# Approximate values from a learned model for known or invented materials (not calculations)

ML-r2SCAN run on orthorhombic Ti2CrTc3 (space group Cmmm) finished: predicted E_gap = 0.00 eV
ML-r2SCAN run on orthorhombic CaPtGe2 (space group Cmcm) finished: predicted E_gap = 0.00 eV
ML-r2SCAN+rVV10 run on Ti2As5Pt14N35O8 (space group P212121) finished: predicted E_gap = 0.52 eV
ML-r2SCAN+rVV10 run on orthorhombic Na2Ga3Sb3 (space group Pnma) finished: predicted E_gap = 0.39 eV
ML-r2SCAN run on rhombohedral Rb9Na2As3HF19 (space group R-3m) finished: predicted E_gap = 4.88 eV
ML-r2SCAN run on hexagonal SrAg6Al4 (space group P-6m2) finished: predicted E_gap = 0.00 eV
ML-r2SCAN+U run on monoclinic Li9Fe6Ni(PO4)8 (space group Pm) finished: predicted E_gap = 1.37 eV
ML-r2SCAN+rVV10 run on Sc4SnSe3 (space group I4/mmm) finished: predicted E_gap = 0.00 eV